Properties predicted by machine learning for known or invented materials

compound	symmetry	method	electronic permittivity by r2SCAN
Al2CS	#33	ML-r²SCAN	6.01